Machine-learning estimates, not calculations

| Crystal | Functional | Remark | Result |
|---|---|---|---|
| NdMg2(100) deposited on ZrC(100) | ML-r2SCAN+rVV10 | - | separation work 1.91 J/m2 |
| Cu3TaSe4(100) deposited on AgBr(100) | ML-r2SCAN+rVV10 | - | separation work 0.74 J/m2 |
| R3m MoS2(0001) on R-3m SrCN2(11-20) | ML-r2SCAN+rVV10 | - | separation work 0.38 J/m2 |
| Bi2GeTe4(0001) deposited on PrAlO3(01-12) | ML-r2SCAN+rVV10 | - | separation work 0.58 J/m2 |
| VTc(100) deposited on PdGe(011) | ML-r2SCAN+rVV10 | - | separation work 3.4 J/m2 |
| Cmcm Gd3NbO7(100) on Fm-3m PbSe(110) | ML-r2SCAN+rVV10 | - | separation work 0.98 J/m2 |
| Ge2Sb2Te5(0001) deposited on AlSb(111)B | ML-r2SCAN+rVV10 | - | separation work 0.5 J/m2 |
| Cr(110) coating on SrHfO3(001) | ML-r2SCAN+rVV10 | this method failed a lab check: a work of adhesion's change between two substrates | ideal work of separation (W_sep) 2.11 J/m2 |
| Al(001) on C(0001) (graphite structure) | ML-r2SCAN+rVV10 | this method failed its lab check | ideal work of separation (W_sep) 0.33 J/m2 |
| Mg(0001) deposited on BP(100) | ML-r2SCAN+rVV10 | this method failed a lab check: work of separation | separation work 2.02 J/m2 |
| ZnSiAs2(100) deposited on K2MgH4(001) | ML-r2SCAN+rVV10 | - | separation work 0.45 J/m2 |
| Sc5Si3(10-10) deposited on ZrN(100) | ML-r2SCAN+rVV10 | - | separation work 2.33 J/m2 |
| MgAu(111) deposited on TlBiTe2(0001) | ML-r2SCAN+rVV10 | this method failed a lab check: work of separation | separation work 0.8 J/m2 |
| ScGe(111) deposited on Ru5Si3(010) | ML-r2SCAN+rVV10 | - | separation work 3.06 J/m2 |
| ZrSe3(001) deposited on NaI(110) | ML-r2SCAN+rVV10 | - | separation work 0.24 J/m2 |
| P63/mmc Ti2InN(0001) on Fdd2 Y3Ge5(011) | ML-r2SCAN+rVV10 | - | separation work 3.54 J/m2 |